Learned estimates of DFT results for known or invented materials

## C12Ge24S4 (space group P21, #4)
ML-r2SCAN+rVV10 results
hole mass: 0.4 mₑ

## Dy2Si2O7 (space group P-1)
ML-r2SCAN, averaged at 300 K, over all directions results
avg. mh*: 11 mₑ

## NbO6SnV (space group P42nm, #102)
ML-r2SCAN+U results
hole mass: 17 mₑ

## AgAl2HgS4 (space group P3m1, #156)
ML-r²SCAN results
hole mass: 1.1 mₑ

## Ca2S3Sn (space group Immm, #71)
ML-r²SCAN results
hole mass: 0.3 mₑ

## BiK2O4Pu (space group P2/m, #10)
ML-r2SCAN+rVV10 results
hole mass: 13 mₑ

## Mg2O20Si7Sr2Ti (space group P-1, #2)
ML-r²SCAN results
hole mass: 9 mₑ

## SrGeTaO6 (space group C2)
ML-r²SCAN results
hole mass: 6 mₑ